{"compound": "tetragonal aluminum molybdenum oxide Al₂MoO₆", "space_group": "P4₂/mnm", "system": "cobalt substituting for oxygen (Co(O)), Δμ at the growth limit of lowest defect ΔH_f", "method": "ML-r2SCAN with HSE06 band edges", "remark": "further charges may be stable", "formation energy with Fermi level in mid gap [eV]": 0.86}
{"compound": "trigonal Li-Ag-Bi compound Li₂₆AgBi₉", "space_group": "P31m", "system": "antisite silver on the bismuth sublattice (Ag(Bi)), Δμ at the growth limit of lowest defect ΔH_f", "method": "ML-r2SCAN+rVV10 with HSE06 band edges", "remark": "further charges may be stable", "formation energy with Fermi level in mid gap [eV]": 1.05}
{"compound": "AgCd2GaS4", "space_group": "Pmn21", "system": "Mg on Ga's site, in the growth that favours it most", "method": "ML-r2SCAN with HSE06 band edges", "remark": "further charges may be stable", "formation energy with Fermi level in mid gap [eV]": 0.50}
{"compound": "rhombohedral TlPb₆BiNiSi₆O₂₁", "space_group": "R32", "system": "missing silicon atom (V(Si)), Δμ at the growth limit of lowest defect ΔH_f", "method": "ML-r2SCAN with HSE06 band edges", "remark": "further charges may be stable", "formation energy with Fermi level in mid gap [eV]": 2.88}
{"compound": "BaAl2Ge2O8", "space_group": "C2/c", "system": "Sb on Ge's site, in the growth that favours it most", "method": "ML-r2SCAN with HSE06 band edges", "remark": "further charges may be stable", "formation energy with Fermi level in mid gap [eV]": 0.91}
{"compound": "orthorhombic BaRh₂Ge₄S₆", "space_group": "Pbca", "system": "phosphorus substituting for sulfur (P(S)), Δμ at the growth limit of lowest defect ΔH_f", "method": "ML-r2SCAN with HSE06 band edges", "remark": "further charges may be stable", "formation energy with Fermi level in mid gap [eV]": 0.70}
{"compound": "monoclinic Ag₂HgGeTe₂Se₂", "space_group": "C2", "system": "rhodium at an interstitial site (Rhᵢ)", "method": "an ML model of the study of a defect (r2SCAN+rVV10, against HSE06's band edges)", "remark": "further charges may be stable", "defect's formation energy in mid-gap, under the growth that favours it [eV]": 2.19}
{"compound": "trigonal copper gallium aluminum oxide Cu₂GaAlO₄", "space_group": "P3̄m1", "system": "magnesium substituting for aluminum (Mg(Al)), Δμ at the growth limit of lowest defect ΔH_f", "method": "ML-r2SCAN with HSE06 band edges", "remark": "further charges may be stable", "formation energy with Fermi level in mid gap [eV]": -0.16}
{"compound": "tetragonal Al₄C₂SeS", "space_group": "I4̄", "system": "lanthanum substituting for selenium (La(Se))", "method": "an ML model of the study of a defect (r2SCAN, against HSE06's band edges)", "remark": "further charges may be stable", "defect's formation energy in mid-gap, under the growth that favours it [eV]": 4.26}
{"compound": "tetragonal Tl₂ZnSiS₄", "space_group": "I4̄", "system": "antisite sulfur on the zinc sublattice (S(Zn)), Δμ at the growth limit of lowest defect ΔH_f", "method": "ML-r2SCAN+rVV10 with HSE06 band edges", "remark": "further charges may be stable", "formation energy with Fermi level in mid gap [eV]": 0.97}
{"compound": "trigonal SbAsSe₃", "space_group": "P3₁", "system": "antisite selenium on the arsenic sublattice (Se(As)), Δμ at the growth limit of lowest defect ΔH_f", "method": "ML-r2SCAN+rVV10 with HSE06 band edges", "remark": "further charges may be stable", "formation energy with Fermi level in mid gap [eV]": 0.64}
{"compound": "orthorhombic strontium zinc oxide SrZnO₂", "space_group": "Pnma", "system": "fluorine substituting for oxygen (F(O)), Δμ at the growth limit of lowest defect ΔH_f", "method": "ML-r2SCAN with HSE06 band edges", "remark": "further charges may be stable", "formation energy with Fermi level in mid gap [eV]": 0.09}
{"compound": "orthorhombic V₉In₂Si₃Se₁₂S₄", "space_group": "I2₁2₁2₁", "system": "antisite selenium on the vanadium sublattice (Se(V)), Δμ at the growth limit of lowest defect ΔH_f", "method": "ML-r2SCAN with HSE06 band edges", "remark": "further charges may be stable", "formation energy with Fermi level in mid gap [eV]": 2.41}
{"compound": "tetragonal copper indium sulfide CuInS₂", "space_group": "I4̄2d", "system": "hydrogen at an interstitial site (Hᵢ), Δμ at the growth limit of lowest defect ΔH_f", "method": "ML-r2SCAN with HSE06 band edges", "remark": "further charges may be stable", "formation energy with Fermi level in mid gap [eV]": 1.40}
{"compound": "γ-MnP₄", "system": "carbon substituting for phosphorus (C(P)), Δμ at the growth limit of lowest defect ΔH_f", "method": "ML-r2SCAN with HSE06 band edges", "remark": "further charges may be stable", "formation energy with Fermi level in mid gap [eV]": 1.96}
{"compound": "orthorhombic GeS", "space_group": "Pnma", "system": "nitrogen substituting for sulfur (N(S)), Δμ at the growth limit of lowest defect ΔH_f", "method": "ML-r2SCAN+rVV10 with HSE06 band edges", "remark": "further charges may be stable", "formation energy with Fermi level in mid gap [eV]": 1.71}